Approximate values from a learned model for materials that may not exist (not simulated directly)

Zr<sub>5</sub>MnAsPd<sub>5</sub> in P-3m1, #164 | ML-r²SCAN | intrinsic resistivity at 300 K 92 μΩ cm
C<sub>3</sub>Sn<sub>7</sub>O<sub>20</sub> in Cmmm, #65, tin vacancy | ML-r²SCAN with HSE06 band edges (remark: further charges may be stable) | donor level (0/+1) above E<sub>v</sub> 1.1 eV
a-HfSiO<sub>4</sub> with a Ti<sub>3</sub>Mn overlayer | ML-r²SCAN (remark: a learned potential made the glass; this method failed a lab check) | EWF 3.9 eV
LaZn<sub>5</sub>/diamond(110) contact | ML-r²SCAN with HSE06 band edges (remark: this method failed a lab check) | n-type Schottky barrier height 4.2 eV
YZn/diamond(100) contact | ML-r²SCAN | interfacial energy per unit area (γ<sub>int</sub>) 2.7 J/m2
Ca<sub>3</sub>Hg<sub>2</sub>Zn in P4/mmm, #123 | ML-r²SCAN | formation energy per atom -0.5 eV/atom
C<sub>30</sub>H<sub>34</sub>Co<sub>2</sub>N<sub>4</sub>O<sub>8</sub> in P2/c, #13 | ML-r²SCAN+rVV10 | shear elastic modulus 7 GPa
Hf(0001)/ZrSiO<sub>4</sub>(101) interface | ML-r²SCAN+rVV10 with HSE06 band edges | n-type Schottky barrier height 1.8 eV
(10-5) Sc<sub>21</sub>In<sub>6</sub>Hg<sub>7</sub>B<sub>36</sub> surface in Pm, #6 | ML-r²SCAN | work function φ 3.9 eV
Ba2HfPbO6 in P21/c, (21-1) surface | ML-r²SCAN | ionization energy 5.8 eV
Ca<sub>2</sub>RhZn<sub>3</sub>P<sub>4</sub> in P-4m2, #115 | ML-r²SCAN | formation energy per atom -0.7 eV/atom
Eu<sub>2</sub>ZrF<sub>8</sub> in Pnma, #62 | ML-r²SCAN | hole mass 48 m_e
Au<sub>15</sub>P<sub>4</sub> in I-43d, #220 | ML-r²SCAN | bulk modulus B<sub>0</sub> 119 GPa
(001) barium tetrafluoroberyllate surface in I4<sub>1</sub>/a, #88 | ML-r²SCAN | ionization energy 8.7 eV
tetragonal AuBr(001)/triclinic Bi<sub>4</sub>O<sub>7</sub>(010) heterostructure | ML-r²SCAN+rVV10 with HSE06 band edges | valence-band edge of the film above that of the substrate -0.4 eV
(110) La<sub>4</sub>ZnC surface in C2/c, #15 | ML-r²SCAN | specific surface energy 0.7 J/m2
(031) HfCr<sub>21</sub>Ge<sub>9</sub> surface in Pnma, #62 | ML-r²SCAN | work function φ 4.3 eV
Ba<sub>5</sub>Ga<sub>3</sub>Ge<sub>14</sub>N<sub>25</sub> in I222, #23 | ML-r²SCAN | average electron effective mass 0.3 m_e
MgCd<sub>3</sub>Zn<sub>8</sub>S<sub>12</sub> in P1, #1 | ML-HSEsol | predicted E<sub>g</sub> 3.0 eV
glassy 64Sc<sub>2</sub>O<sub>3</sub>-30La<sub>2</sub>O<sub>3</sub>-6B<sub>2</sub>O<sub>3</sub> (mol%) | ML-r²SCAN with HSE06's shift (remark: a learned potential made the glass; this method failed a lab check) | predicted Tauc bandgap E<sub>g</sub> 5.4 eV
glassy 74HfO<sub>2</sub>-15.6Nb<sub>2</sub>O<sub>5</sub>-10.4ZnO (mol%) | ML-r²SCAN+rVV10 (remark: a learned potential made the glass) | Young's modulus 125 GPa
orthorhombic SrGd<sub>2</sub>O<sub>4</sub>(100)/tetragonal PbTiO<sub>3</sub>(100) | ML-r²SCAN+rVV10 (remark: this method failed a lab check) | work of separation per unit area 1.6 J/m2
glassy 66.7HfO<sub>2</sub>-13Al<sub>2</sub>O<sub>3</sub>-20.3SiO<sub>2</sub> (mol%) | ML-r²SCAN (remark: a learned potential made the glass) | ε<sub>s</sub> 13
Cu<sub>2</sub>NiTe<sub>2</sub> in P2<sub>1</sub>/m, #11 | ML-r²SCAN | shear elastic modulus 23 GPa